# Estimates from a network trained on simulations for materials that may not exist (not first-principles results)

Compound	Functional	Remark	Modulus of elasticity [GPa]
a-Ca37Zr27B36	ML-r²SCAN	a learned potential made the glass; the modulus is about 15% above a fully relaxed glass's	40.5
amorphous Hf89Al11 oxide	ML-r2SCAN+rVV10	a learned potential made the glass	153
amorphous Sb24Ga5Se71	ML-r2SCAN+rVV10	a learned potential made the glass	19.3
non-crystalline 54Y2O3-46Ga2O3 (mol%)	ML-r2SCAN+rVV10	a learned potential made the glass	109
non-crystalline Ga0.52Si0.48O0.799N0.628	ML-r2SCAN+rVV10	a learned potential made the glass	135
amorphous Hf35Ta33Al32 oxide	ML-r2SCAN+rVV10	a learned potential made the glass	128
non-crystalline 39.8SrO-37.5SiO2-13.6Sc2O3-9.1TiO2 (mol%)	ML-r2SCAN+rVV10	a learned potential made the glass	74
amorphous Ti85Sc15 oxynitride with 50% N	ML-r2SCAN+rVV10	a learned potential made the glass	159
amorphous Sb27Sn17Te56	ML-r2SCAN+rVV10	a learned potential made the glass	22.9
non-crystalline 97.4ZrO2-2.6Na2O (mol%)	ML-r2SCAN+rVV10	a learned potential made the glass	135
amorphous Ti66N34 at 2.347 g/cm³	ML-r2SCAN+rVV10	a learned potential made the glass	204
non-crystalline Hf0.74Si0.19Al0.07O1.478N0.324	ML-r2SCAN+rVV10	a learned potential made the glass	144
non-crystalline 57HfO2-38SrO-5ZrO2 (mol%)	ML-r2SCAN+rVV10	a learned potential made the glass	97
non-crystalline 65.1TiO2-14.3In2O3-20.6SnO2 (mol%)	ML-r2SCAN+rVV10	a learned potential made the glass	120
a-K62Cu23P15	ML-r²SCAN	a learned potential made the glass; the modulus is about 15% above a fully relaxed glass's	16.6
a-Ti58Ni22Al20	ML-r²SCAN	a learned potential made the glass; the modulus is about 15% above a fully relaxed glass's	112
non-crystalline Fe47B53	ML-r²SCAN	a learned potential made the glass; the modulus is about 15% above a fully relaxed glass's	245
non-crystalline 46.2ZnO-38.2ZrO2-9.8In2O3-5.8Ga2O3 (mol%)	ML-r2SCAN+rVV10	a learned potential made the glass	111
non-crystalline 37La2O3-63MgO (mol%)	ML-r2SCAN+rVV10	a learned potential made the glass	90
non-crystalline Mg26K9Se65	ML-r2SCAN+rVV10	a learned potential made the glass	26.5
amorphous Fe79B16Nb5	ML-r²SCAN	a learned potential made the glass; the modulus is about 15% above a fully relaxed glass's	163
non-crystalline Sb46Ge17Ag7Te30	ML-r2SCAN+rVV10	a learned potential made the glass	31.5
amorphous Hf54Zr20Y15Si11 oxynitride with 50% N	ML-r2SCAN+rVV10	a learned potential made the glass	148
non-crystalline Hf0.71Al0.29O0.367N0.992	ML-r2SCAN+rVV10	a learned potential made the glass	175
non-crystalline B0.4Al0.38Mg0.12Zr0.1O1.318N0.115	ML-r2SCAN+rVV10	a learned potential made the glass	103
non-crystalline As12Se62Te26	ML-r2SCAN+rVV10	a learned potential made the glass	15.1
non-crystalline Ge35Sb5Te57Se3	ML-r2SCAN+rVV10	a learned potential made the glass	23.9
amorphous Ti63P22Ge9La6 oxide	ML-r2SCAN+rVV10	a learned potential made the glass	86
non-crystalline 67.5SiO2-12.9Al2O3-9.8B2O3-9.8BaO (mol%)	ML-r2SCAN+rVV10	a learned potential made the glass	58
non-crystalline Si0.4La0.36B0.24O1.133N0.378	ML-r2SCAN+rVV10	a learned potential made the glass	80
non-crystalline As40Te48Se12	ML-r2SCAN+rVV10	a learned potential made the glass	18.6
non-crystalline 88.3ZrO2-11.7Bi2O3 (mol%)	ML-r2SCAN+rVV10	a learned potential made the glass	114